Learned estimates of DFT results for possibly hypothetical materials (not first-principles results)

AgAlS2 (Pnma, No. 62), 300 K by ML-r2SCAN => monoisotopic lattice thermal conductivity 1.3 W/m·K
BiSeI (I4/m, No. 87), 300 K by ML-r²SCAN+rVV10 => monoisotopic lattice thermal conductivity 0.7 W/m·K
Pb2SbF7 (Fmm2, No. 42), 300 K by ML-r2SCAN => monoisotopic lattice thermal conductivity 0.7 W/m·K
Mn3ZnHg2Se3S3 (P63mc, No. 186), 300 K by ML-r2SCAN => monoisotopic lattice thermal conductivity 1.2 W/m·K
GaTi2TaO8 (P1, No. 1), 300 K by ML-r2SCAN => monoisotopic lattice thermal conductivity 5 W/m·K
HfTiMoO7 (P21/m, No. 11), temperature: 300 by ML-r2SCAN => direction-averaged phonon thermal conductivity of the isotopically pure crystal at room temperature from the Boltzmann transport equation with r2SCAN 2.5 W/m·K
Ge2Zr7O16 (R-3, No. 148), temperature: 300 by ML-r2SCAN => direction-averaged phonon thermal conductivity of the isotopically pure crystal at room temperature from the Boltzmann transport equation with r2SCAN 2.4 W/m·K
SrB2S3O13 (Pnma, No. 62), 300 K by ML-r2SCAN => monoisotopic lattice thermal conductivity 1.7 W/m·K
Cu2MgSnTe3Se (Cm, No. 8), 300 K by ML-r²SCAN+rVV10 => monoisotopic lattice thermal conductivity 5 W/m·K
Sr6MgZr(BO3)6 (R-3, No. 148) by ML-r2SCAN => direction-averaged phonon thermal conductivity of the isotopically pure crystal at room temperature from the Boltzmann transport equation with r2SCAN 1.8 W/m·K
Ag3Bi3SnS8 (R-3m, No. 166) by ML-r²SCAN+rVV10 => direction-averaged phonon thermal conductivity of the isotopically pure crystal at room temperature from the Boltzmann transport equation with r2SCAN 0.8 W/m·K
AgMg2InTe4 (I-42m, No. 121), 300 K by ML-r²SCAN+rVV10 => monoisotopic lattice thermal conductivity 2.6 W/m·K
ZrSiO3 (R-3, No. 148), 300 K by ML-r²SCAN+U => monoisotopic lattice thermal conductivity 13 W/m·K
Na2MgGeTe4 (I-42m), temperature: 300 by ML-r2SCAN => direction-averaged phonon thermal conductivity of the isotopically pure crystal at room temperature from the Boltzmann transport equation with r2SCAN 0.6 W/m·K
C15H17NO2S (P-1, No. 2) by ML-r2SCAN => direction-averaged phonon thermal conductivity of the isotopically pure crystal at room temperature from the Boltzmann transport equation with r2SCAN 1.5 W/m·K
CaY2ThTe6 (P-31m, No. 162), temperature: 300 by ML-r²SCAN+rVV10 => direction-averaged phonon thermal conductivity of the isotopically pure crystal at room temperature from the Boltzmann transport equation with r2SCAN 2.3 W/m·K
ordered GaSb0.5As0.5 (P-4m2, No. 115), temperature: 300 by ML-r²SCAN+rVV10 => direction-averaged phonon thermal conductivity of the isotopically pure crystal at room temperature from the Boltzmann transport equation with r2SCAN 28 W/m·K
Sc2TeS2 (Immm, No. 71), temperature: 300 by ML-r²SCAN+rVV10 => direction-averaged phonon thermal conductivity of the isotopically pure crystal at room temperature from the Boltzmann transport equation with r2SCAN 7 W/m·K
Bi4P3NO16 (P-6m2) by ML-r2SCAN => direction-averaged phonon thermal conductivity of the isotopically pure crystal at room temperature from the Boltzmann transport equation with r2SCAN 1.2 W/m·K
Bi4CoAl7O18 (P2, No. 3), 300 K by ML-r²SCAN+U => monoisotopic lattice thermal conductivity 5 W/m·K
SrGa2SiO6 (C2/c, No. 15), 300 K by ML-r2SCAN => monoisotopic lattice thermal conductivity 2.4 W/m·K
CsLiCdTe2 (I-4m2, No. 119) by ML-r²SCAN+rVV10 => direction-averaged phonon thermal conductivity of the isotopically pure crystal at room temperature from the Boltzmann transport equation with r2SCAN 1.2 W/m·K
InMo4S8 (F-43m, No. 216) by ML-r²SCAN+rVV10 => direction-averaged phonon thermal conductivity of the isotopically pure crystal at room temperature from the Boltzmann transport equation with r2SCAN 10 W/m·K
CaGe6N8 (R3, No. 146) by ML-r2SCAN => direction-averaged phonon thermal conductivity of the isotopically pure crystal at room temperature from the Boltzmann transport equation with r2SCAN 10 W/m·K